Compound, Method, Remark, Ideal work of separation (W_sep) [J m⁻²]
film of orthorhombic silver copper sulfide (110) on cubic gallium nitride (110), ML-r2SCAN+rVV10, this method failed a lab check, 1.14